Values estimated by a neural network for known or invented materials.

Formula & Theory & Unrelaxed work of separation [J/m²] \\
\hline
monolayer Sb$_2$Te$_3$/Rh(110) interface & ML-r2SCAN+rVV10 & 3.4 \\